These calculated values have been blurred a little, so none is exact.

According to approximate DFT-HSE06, the energy of the highest saddle point for an impurity jump for V_Ga-mediated Al_Ga diffusion in GaP (triply negative) equals 2.20 eV.
The approximate DFT-r2SCAN functional places the segregation energy from bulk Ge for substitutional Bi on Ge or Si sites at the Ge/Si₀.₂₅Ge₀.₇₅(001) interface (1.59×10¹⁴ atoms/cm²) (remark: the alloy is an ordered stand-in) at -0.02 eV.
The approximate DFT-HSE06 result for the segregation energy from bulk Ge of substitutional N on the Ge site at the GaAs/Ge(001) interface (1.55×10¹⁴ atoms/cm²) is -0.5 eV.
In the case of the indium impurity occupying silicon site 2 in plane 3, surrounded by 4 Si, at an amorphous Ti₀.₅₀Si₀.₅₀ contact on silicon (sample 3), the E_seg (bulk → site) from approximate r2SCAN (VASP, relaxed) is about -1.21 eV.
Modelling the tetragonal CuAlS₂(110)/cubic Y₂O₃(110) interface with approximate r2SCAN+rVV10 with HSE06 band edges, one finds that the conduction band offset ΔE_c (positive if lower in Y₂O₃) is about -0.1 eV.
Evaluating the binding energy E_b (energy cost of separating the pair) for neutral pair from neutral constituents for the complex formed by an Y substitutional on Al and a Ga substitutional on Al in corundum (Al₂O₃) with approximate DFT-HSE06 gives 0.5 eV.
